These notes report only estimates from a machine-learned model of what the named methods would give, not calculations or measurements. Some random noise has been added.

With surrogate r2SCAN, the dopant segregation energy for Au on Si(111) with N on a host lattice site at the interface (remark: an idealized interface) is about -1.69 eV.
Our surrogate r2SCAN estimate of the segregation energy (minimum dopant energy over interface sites minus its energy within the semiconductor) for an interface between Er2Pt and SiGe(110) containing an interstitial Hf atom (remark: an idealized interface) is about -2.51 eV.
Estimated segregation energy (best interface site versus semiconductor bulk, negative values favour pile-up) for interstitial Sc at the Mo/Si(001) interface (remark: an idealized interface) (surrogate r2SCAN): -2.4 eV.
The segregation energy (dopant energy at the best interface site minus that inside the semiconductor) that surrogate r2SCAN assigns to one Ti atom in an interstitial position where amorphous Hf0.6Mg0.4O1.6 meets Si(001) (remark: an idealized interface; a learned potential made the glass) is -0.8 eV.
Estimated segregation energy for a single Ni interstitial at the interface between LaIr5 and Si(111) (remark: an idealized interface) (surrogate r2SCAN): -1.6 eV.
When the B interstitial located at the Si(001)/Cu boundary (remark: an idealized interface) is treated with surrogate r2SCAN, the segregation energy (negative when the best interface site is more stable than a site inside the semiconductor) is -2.9 eV.
Method: surrogate r2SCAN; property: minimum segregation energy (interface minus semiconductor interior, at the most favourable site); structure: S occupying one Si site at the interface between RhSi and Si(001) (remark: an idealized interface); value: -2.0 eV.
Going by surrogate r2SCAN, the segregation energy for interstitial Al where amorphous Ta0.7La0.3O2.2 meets Si(001) (remark: an idealized interface; a learned potential made the glass) should be -2.90 eV.
Here the segregation energy (negative when the best interface site is more stable than a site inside the semiconductor) for an extra O atom between lattice sites at the buried interface of ZrGe2-covered Ge(111) (remark: an idealized interface) is given by surrogate r2SCAN as about -3.8 eV.
The dopant segregation energy (positive if the dopant prefers the semiconductor interior to every interface site) that surrogate r2SCAN assigns to Sb at a site normally held by Si at the plane of contact between Ni3Sn4 and Si(111) (remark: an idealized interface) is -0.59 eV.
